Machine-learning estimates, not calculations

Crystal & Theory & Remark & Work of separation [J/m²] \\
\hline
Pd$_3$Te$_2$(110)/monoclinic hafnium oxide (10-1) & ML-r²SCAN+rVV10 & this method failed a lab check: work of separation & 0.74 \\
iridium monosilicide (010)/copper aluminum ditelluride (103) & ML-r²SCAN+rVV10 & this method failed a lab check: work of separation & 1.61 \\
I4/mcm Co2B(110) on I4/mmm In(110) & ML-r²SCAN+rVV10 & - & 3.14 \\
BaSiN$_2$(010)/strontium oxide (100) & ML-r²SCAN+rVV10 & - & 0.49 \\
TbMg(100)/zinc metavanadate (201) & ML-r²SCAN+rVV10 & this method failed a lab check: work of separation & 3.71 \\
Ba(110) on SrVO3(110) (cubic perovskite structure) & ML-r²SCAN+rVV10 & this method has passed no lab check, and failed one on pairs that react & 1.47 \\
cadmium tin phosphide (110)/potassium lutetium sulfide (10-14) & ML-r²SCAN+rVV10 & - & 0.58 \\
P21/m HfTe3(001) on P63/mmc Zn(0001) & ML-r²SCAN+rVV10 & - & 0.59 \\
F-43m ZnTe(111)B on Pnma Ca2Ge(100) & ML-r²SCAN+rVV10 & - & 1.16 \\
bismuth triiodide (01-12)/Bi$_2$Al$_4$O$_9$(001) & ML-r²SCAN+rVV10 & - & 0.6 \\
xenon tetrafluoride (10-2)/potassium zinc fluoride (110) & ML-r²SCAN+rVV10 & - & 0.65 \\
δ-NbN(100)/Ta$_2$Se$_3$(10-1) & ML-r²SCAN+rVV10 & - & 1.12 \\
Pm-3m PaIr3(100) on Pm-3m PrMg(110) & ML-r²SCAN+rVV10 & - & 4.11 \\
protactinium(110)/Zr$_2$Se(010) & ML-r²SCAN+rVV10 & - & 2.82 \\
hexagonal cobalt(10-11)/lanthanum oxytelluride (103) & ML-r²SCAN+rVV10 & this method failed a lab check: work of separation & 1.54 \\
P-3m1 Sc2C(0001) on F-43m ZnS(100) & ML-r²SCAN+rVV10 & this method failed a lab check: work of separation & 2.33 \\